Machine-learning estimates, not calculations

Task: estimate the ML-r²SCAN+rVV10 result for the tetragonal Ta₃B₂(100)/β-WP₂(010) interface.
Answer: ideal work of separation 3.75 J/m^2

Q: What does ML-r²SCAN+rVV10 give for the tetragonal ZrAl₃(001)/cubic LaPd₃(110) interface?
A: The ideal work of separation is 3.82 J/m^2.

Q: What does ML-r²SCAN+rVV10 give for Cu(111)/V-terminated SrVO₃(001) (cubic perovskite type) (remark: this method has passed no lab check, and failed one on pairs that react)?
A: The ideal work of separation is 1.31 J/m^2.

Task: estimate the ML-r²SCAN+rVV10 result for the monoclinic Sr₂Ru₃O₁₀(101̄)/TiO₂(112) [I4₁/amd] interface (remark: this method failed a lab check: work of separation).
Answer: ideal work of separation 1.19 J/m^2

Q: What does ML-r²SCAN+rVV10 give for the antifluorite Li₂O(111)/tetragonal Na₂HgO₂(110) interface?
A: The ideal work of separation is 0.45 J/m^2.

Task: estimate the ML-r²SCAN+rVV10 result for the cubic LaS(100)/cubic Cu₃Au(100) interface.
Answer: ideal work of separation 1.76 J/m^2

Task: estimate the ML-r²SCAN+rVV10 result for the hexagonal GaN(112̄0)/hexagonal K₃P(101̄0) interface.
Answer: ideal work of separation 0.76 J/m^2

Q: What does ML-r²SCAN+rVV10 give for the cubic Cu₃TaSe₄(100)/orthorhombic ZnSb(100) interface?
A: The ideal work of separation is 0.53 J/m^2.

Q: What does ML-r²SCAN+rVV10 give for the orthorhombic LaInO₃(110)/aragonite-type LaBO₃(011) interface?
A: The ideal work of separation is 1.45 J/m^2.

Task: estimate the ML-r²SCAN+rVV10 result for the cubic Pd₃Sn(110)/B20 PdGa(110) interface.
Answer: ideal work of separation 3.47 J/m^2

Q: What does ML-r²SCAN+rVV10 give for the bcc Ta(100)/antifluorite Na₂O(110) interface (remark: this method failed a lab check: work of separation)?
A: The ideal work of separation is 2.13 J/m^2.

Task: estimate the ML-r²SCAN+rVV10 result for Fd-3m LaNi2(111) on Fm-3m ThGe(100).
Answer: ideal work of separation 1.9 J/m^2